Surrogate-model predictions

When the L21 Co$_2$FeAl (100)/hexagonal V$_2$AlC (0001) interface is calculated with surrogate r2SCAN+rVV10, the work of separation is 5.17 J/m².
We ran surrogate r2SCAN+rVV10 on Pm-3m ZrRu(110) on Pm-3m FeRh(110) and found that its work of separation is 3.91 J/m².